Values estimated by a neural network for possibly hypothetical materials (not first-principles results)

With ML-r²SCAN, we obtain for AgCo4S8 (F-43m) a states at the Fermi level of 0.7 per eV per atom.
With ML-r2SCAN+U, we obtain for CrMoF5 (P21/c, #14) a zero point energy of 51 meV/atom.